# Predictions of a model fitted to DFT for possibly hypothetical materials (not first-principles results)

When glassy Si28.5In5.8O65.7 is calculated with ML-r²SCAN with HSE06's shift (remark: a learned potential made the glass; this method failed a lab check), the predicted optical gap E_opt from Tauc extrapolation is 4.88 eV.

When glassy Si32.3Al2.4O59.4N5.9 is calculated with ML-r²SCAN with HSE06's shift (remark: a learned potential made the glass; this method failed a lab check), the predicted optical gap E_opt from Tauc extrapolation is 6.62 eV.

When amorphous Hf79Y18La3 oxide is calculated with ML-r²SCAN with HSE06's shift (remark: a learned potential made the glass; this method failed a lab check), the predicted optical gap E_opt from Tauc extrapolation is 5.51 eV.

We ran ML-r²SCAN with HSE06's shift on glassy Ti17.8Te14.1La1.7O66.4 (remark: a learned potential made the glass; this method failed a lab check) and found that its predicted optical gap E_opt from Tauc extrapolation is 3.66 eV.